Approximate values: calculated results with some random noise added.

With approximate HSE06, the E$_{seg}$ (from bulk Si) for an interstitial oxygen impurity at the film-substrate interface of Si$_{0.5}$Ge$_{0.5}$ on Si(110) (incorporated dose: 1.19x10^14 at/cm2) (remark: the alloy is an ordered stand-in) is about -0.27 eV.
Q: What is the approximate r²SCAN E$_{seg}$ (relative to bulk Si$_{0.75}$Ge$_{0.25}$) for H_i at the Si/Si$_{0.75}$Ge$_{0.25}$(001) heterointerface (incorporated dose: 0.83x10^14 at/cm2) (remark: the alloy is an ordered stand-in)? A: about 0.0 eV.
We consider V$_\text{In}$-mediated Al$_\text{In}$ diffusion in In1 P1 (triply negative), for which the approximate HSE06 migration barrier in all three dimensions is 2.29 eV.
Method: approximate HSE06; property: E$_{seg}$ (from bulk Ge); structure: Mg in place of Ge or Si at the interface of Si0.5Ge0.5 on Ge(001) (1.55×10¹⁴ per cm²) (remark: the alloy is an ordered stand-in); value: about 0.05 eV.
According to approximate HSE06, the pairing energy for neutral pair from neutral constituents (energy released on pairing) for F on O's site next to a vacancy of Hf in HfO2 (Pca21) (remark: the host may rearrange around F_O–v_Hf(0); F_O–v_Hf can rearrange into a lower defect; v_Hf(0) can rearrange into a lower defect; the host may rearrange around v_Hf(0); v_Hf can rearrange into a lower defect) equals 4.89 eV.
Question: For Al for Ge in the film (site 17, with 5 Ti, 1 Ge and 3 Si as neighbours) at a contact of amorphous Ti0.50(Si,Ge)0.50 on Si0.5Ge0.5, wide sample 3, what is the electron injection barrier shift in approximate r2SCAN (Ansatz, on VASP's structure)? Answer: about 0.14 eV.
Approximate PBE0 charge-state transition level (4-/5-) referenced to the VBM for the La$_\text{Hf}$–Ta$_\text{Hf}$ center in ferroelectric orthorhombic HfO$_{2}$ (remark: some electrons of La_Hf–Ta_Hf(-4) may be the host's own; La_Hf–Ta_Hf(-4) may not be converged; some electrons of La_Hf–Ta_Hf(-5) may be the host's own; La_Hf–Ta_Hf(-5) may not be converged): about 6.05 eV.
For a system consisting of the N$_\text{B}$–Si$_\text{B}$ center in h-BN (P6$_{3}$/mmc, hexagonal) (remark: the host may rearrange around N_B–Si_B(0); the host may rearrange around N_B–Si_B(-1)), the approximate HSE06 charge-state transition level (0/1-) referenced to the VBM is about 4.25 eV.
For C migration by the interstitial mechanism in In2O3 (Ia-3, bixbyite, charge +4), the approximate HSE06 migration barrier in all three dimensions is about 1.45 eV.
Here the E$_{seg}$ (from bulk Si) for Ga_Ge or Ga_Si at the Si$_{0.5}$Ge$_{0.5}$/Si(110) interface (incorporated dose: 0.6x10^14 at/cm2) (remark: the alloy is an ordered stand-in) is given by approximate r²SCAN as about -0.2 eV.
For the Al$_\text{Hf}$–Ti$_\text{Hf}$ center in Hf1 O2 (Pca2$_{1}$, orthorhombic), the approximate HSE06 charge-state transition level (0/1-) under the CBM is about 5.3 eV.
In approximate HSE06, the E$_{seg}$ (relative to bulk Si$_{0.5}$Ge$_{0.5}$) associated with Ga_Ge or Ga_Si at the Si$_{0.5}$Ge$_{0.5}$/Si(111) interface (incorporated dose: 1.95x10^14 at/cm2) (remark: the alloy is an ordered stand-in) is about 0.02 eV.
Based on approximate r²SCAN, the unrelaxed work of adhesion for the amorphous ZrO$_{2}$/crystalline IrRu interface, with 2 O/nm² at the interface (remark: a learned potential made the glass) is estimated at 1.43 J m-2.
